crystal; theory; remark; predicted band gap energy by the Tauc method [eV]
Si0.62Mg0.38O1.26N0.24 glass; ML-r2SCAN with HSE06's shift; "a learned potential made the glass; this method failed a lab check"; 5.60
amorphous Ti57Hf33Si10 oxide; ML-r2SCAN with HSE06's shift; "a learned potential made the glass; this method failed a lab check"; 4.19